- RaCaGeTe4 in Ama2, #40: ML-DD-r2SCANH with spin-orbit coupling estimated band gap 1.41 eV
- Na2SnTeO6 in R-3, #148: ML-HSE06 estimated band gap 3.73 eV
- niobium(III) oxide in P4, #75: ML-HSE06 estimated band gap 0.34 eV
- Sn3Sb2TeI4 in R3m, #160: ML-HSE06 estimated band gap 0.75 eV
- CsPS3 in C2/m, #12: ML-HSE06 estimated band gap 3.19 eV
- Ba2CaF6 (barium calcium fluoride) in Immm, #71: ML-HSE06 estimated band gap 8.75 eV
- Be3Nb14W3N24 (beryllium niobium tungsten nitride) in Pmm2, #25: ML-HSE06 estimated band gap 0.00 eV
- Tl2Cu3SnTe7 (thallium copper tin telluride) in Pc, #7: ML-GW (G0W0 from HSE06) estimated band gap 0.42 eV
- GaIr3O8 (gallium iridium oxide) in Immm, #71: ML-HSE06 estimated band gap 0.00 eV
- KCoZnH6 (potassium cobalt zinc hydride) in P312, #149: ML-HSE06 estimated band gap 3.54 eV
- AlTl4Ga3Se12 (aluminum thallium gallium selenide) in Cc, #9: ML-HSE06 estimated band gap 1.41 eV
- Ag2AlCrO4 (silver aluminum chromium oxide) in P-3m1, #164: ML-HSE06 estimated band gap 2.69 eV
- Cu2GaZrO5F in P4mm, #99: ML-HSE06 estimated band gap 3.03 eV
- C6H8AuN3 in C2/m, #12: ML-HSE06 estimated band gap 3.36 eV
- Ba2BeHgO4 (barium beryllium mercury oxide) in C2/m, #12: ML-HSE06 estimated band gap 3.73 eV
- CuZnFe4O8 (copper zinc iron oxide) in P-3, #147: ML-HSE06 estimated band gap 2.58 eV
- C15H20Cl2NRh in P21/m: ML-G0W0 with spin-orbit coupling estimated band gap 4.78 eV
- intermetallic Ba2Au3Zn2 in Cmcm, #63: ML-HSE06 estimated band gap 0.00 eV
- K3YP2S8 in P21/c: ML-HSE06 estimated band gap 3.40 eV
- GaC6N2H6S2Cl2 in C2/c, #15: ML-HSE06 estimated band gap 3.37 eV
- Zn3SnGeTe5 in R3m, #160: ML-HSE06+D3 estimated band gap 1.21 eV
- intermetallic PtZnSr6 in Pn-3, #201: ML-HSE06 estimated band gap 0.00 eV
- Tl4Li2Cu4SiTe7 in C222_1, #20: ML-HSEsol estimated band gap 0.89 eV
- ZnTa2Si4O14 in P-1: ML-HSE06 estimated band gap 5.61 eV
- Pr3NbO7 in I41md: ML-HSE06 (remark: 4f levels left out) estimated band gap 4.49 eV
- Ba2Sr2BeO5 (barium strontium beryllium oxide) in Cmcm, #63: ML-HSE06 estimated band gap 4.17 eV
- Na2Zn3GeAs4 in Cm, #8: ML-HSE06 estimated band gap 0.00 eV
- dysprosium oxide in C2/m, #12: ML-HSE06 (remark: 4f levels left out) estimated band gap 5.68 eV
- SrDy2Y2BiSe6 in P4/mmm, #123: ML-HSE06 (remark: 4f levels left out) estimated band gap 0.00 eV
- Sb2AlN5 in Pbam: ML-HSE06 estimated band gap 1.72 eV
- Sc3GaO6 (scandium gallium oxide) in Cmc2_1, #36: ML-G0W0 with spin-orbit coupling estimated band gap 6.21 eV
- ZrTa2O6F2 in Fddd: ML-HSE06 estimated band gap 4.86 eV